ordered Cs0.75Rb0.25Au (space group P6_3/mmc) was studied in ML-r²SCAN, where its electronic dielectric constant equals 5.2.